Estimated by a model fitted to DFT

3C-Ag (111)/cubic antiperovskite Sr3BiN (100) interface
functional: surrogate r2SCAN+rVV10
remark: this method failed a lab check: work of separation
work of separation: 0.96 J/m²

cubic ScPt (110)/orthorhombic BiInO3 (100) interface
functional: surrogate r2SCAN+rVV10
remark: this method failed a lab check: work of separation
work of separation: 2.43 J/m²

tetragonal CdSiAs2 (110)/rhombohedral NaTlO2 (10-14) interface
functional: surrogate r2SCAN+rVV10
work of separation: 0.35 J/m²

cubic Mo3Si (111)/cubic Tl2PtCl6 (111) interface
functional: surrogate r2SCAN+rVV10
remark: this method failed a lab check: work of separation
work of separation: 2.08 J/m²

Ni (001)/CaF2 (110)
functional: surrogate r2SCAN+rVV10
remark: this method failed a lab check: a work of adhesion's change between two substrates
work of separation: 0.67 J/m²

tetragonal FePt (001)/K2NiF4-type Ba2ZrS4 (101) interface
functional: surrogate r2SCAN+rVV10
remark: this method failed a lab check: work of separation
work of separation: 1.1 J/m²

orthorhombic Sc2Se3 (001)/cubic BaF2 (110) interface
functional: surrogate r2SCAN+rVV10
work of separation: 0.94 J/m²

tetragonal Sn (100)/zircon-type HfSiO4 (100) interface
functional: surrogate r2SCAN+rVV10
remark: this method failed a lab check: work of separation
work of separation: 0.64 J/m²

cubic InAs (110)/cubic CsAu (110) interface
functional: surrogate r2SCAN+rVV10
work of separation: 0.55 J/m²

Fd-3m ZrW2(110) on Pm-3n Nb3Ge(100)
functional: surrogate r2SCAN+rVV10
work of separation: 5.09 J/m²

I-4 Ni3P(110) on I4/mmm HfH2(101)
functional: surrogate r2SCAN+rVV10
work of separation: 2.89 J/m²

orthorhombic ZrGe2 (021)/orthorhombic TiGe2 (111) interface
functional: surrogate r2SCAN+rVV10
work of separation: 1.59 J/m²

simple cubic Po (100)/α-CaF2 (110) interface
functional: surrogate r2SCAN+rVV10
remark: this method failed a lab check: work of separation
work of separation: 0.25 J/m²

TiSi2 (010) (Fddd)/hexagonal MoS2 (0001) interface
functional: surrogate r2SCAN+rVV10
remark: this method failed a lab check: work of separation
work of separation: 0.5 J/m²

L12 ThRh3 (110)/γ-Mg2GeO4 (111) interface
functional: surrogate r2SCAN+rVV10
remark: this method failed a lab check: work of separation
work of separation: 2.3 J/m²

rhombohedral Ni3Se2 (01-12)/face-centered cubic Pb (100) interface
functional: surrogate r2SCAN+rVV10
work of separation: 0.77 J/m²